| Crystal | Symmetry | Case | Method | Remark | Result |
|---|---|---|---|---|---|
| CoSb2O3Cl2 | P-1 | - | ML-r2SCAN+U | - | E_f -1.34 eV atom⁻¹ |
| tin cobalt sulfide SnCo2S4 | P21/c | vacant S site | ML-r2SCAN with HSE06 band edges | further charges may be stable | (-/0) acceptor level above the valence band 1.08 eV |
| Sb2SeS2 | R-3m | - | ML-r2SCAN+D4 | - | G 20.0 GPa |
| Fe24As6PdPt2 | Cm | - | ML-r2SCAN meta-GGA | - | ħω_p 3.28 eV |
| CdTe/CdTe heterostructure grown on ZnTe(001) | - | - | ML-HSE06 + SOC | this method failed a lab check | conduction band offset of the second layer with respect to the first layer 0.01 eV |
| magnesium aluminum boride MgAl2B2 | P-3m1 | - | ML-DFT (PBEsol) | - | electrical resistivity at 300 K 9.3 uOhm cm |
| Y2MgBe6Te6Se4 | P-1 | - | ML-HSE06 hybrid DFT | - | predicted E_g 2.08 eV |
| TaAl3 on AlGaN2(0001) | - | - | ML-r2SCAN with HSE06 band edges | this method failed a lab check | Schottky barrier height for electrons 1.60 eV |
| Ta–Nb–Pd–B glass (62 at.% Ta, 21 at.% Nb, 4 at.% Pd and 13 at.% B) | - | - | ML-r2SCAN meta-GGA | a learned potential made the glass | formation energy 0.01 eV atom⁻¹ |
| La5Si3P(10-10) surface | P63/mcm | - | ML-r2SCAN meta-GGA | - | work function Φ 3.69 eV |
| zirconium vanadium telluride Zr2VTe6 | C2/m | - | ML-HSE06 hybrid DFT | - | predicted E_g 0.00 eV |
| Al0.9375Ga0.0625As0.5P0.5/In0.1875Al0.8125P on InP(001) | - | - | ML-HSE06 + SOC | this method failed a lab check | conduction band offset of In0.1875Al0.8125P with respect to Al0.9375Ga0.0625As0.5P0.5 -0.01 eV |
| Pt5ZnSn | P4/mmm | - | ML-r2SCAN meta-GGA | - | electrical resistivity at 300 K 19.0 uOhm cm |
| Ca3Co2Si4O14 | Cm | N at the O position | ML-r2SCAN with HSE06 band edges | further charges may be stable | (-/0) acceptor level above the valence band 2.28 eV |
| titanium indium carbide Ti12In5C8 | P-6m2 | - | ML-r2SCAN meta-GGA | - | E_f -0.84 eV atom⁻¹ |
| barium platinum oxide BaPt2O3 | P41212 | - | ML-r2SCAN+rVV10 | - | effective mass of electrons 2.04 m_e |
| 2L-AlGeTe3 | - | - | ML-r2SCAN+rVV10 | this method failed a lab check | work of separation W_sep 0.249 J/m2 |
| Ag3Bi3SnS8 | R-3m | - | ML-r2SCAN meta-GGA | - | B_0 58 GPa |
| Al | P63/mmc | dilute solid solution of yttrium | ML-r2SCAN meta-GGA | - | solution energy relative to the elemental solute -0.69 eV |
| BeAu2SiO4 | I-4 | - | ML-HSE06 hybrid DFT | - | predicted E_g 0.71 eV |
| silver beryllium aluminum telluride AgBe2AlTe4 | I-42m | vacant Al site, optimal growth conditions for forming the defect | ML-r2SCAN with HSE06 band edges | further charges may be stable | ΔH_f (E_F = E_VBM + E_g/2) 0.91 eV |
| Ba2PuO3N | Immm | - | ML-r2SCANh | - | E_f -2.65 eV atom⁻¹ |
| Sb–Te–Se glass (16 at.% Sb, 54 at.% Te and 30 at.% Se) | - | - | ML-r2SCAN+D3 | a learned potential made the glass | formation energy 0.02 eV atom⁻¹ |
| 2L-Nb2AgSe4 | - | - | ML-r2SCAN+rVV10 | this method failed a lab check | work of separation W_sep 0.413 J/m2 |